{"formula": "Pb(111)/rutile-type IrO2(101) stack", "xc": "ML-r2SCAN+rVV10", "remark": "this method failed a lab check", "work of separation [J/m^2]": 1.61}
{"formula": "Zr(0001)/rock salt-type HfN(001) stack", "xc": "ML-r2SCAN+rVV10", "remark": "this method failed a lab check", "work of separation [J/m^2]": 3.20}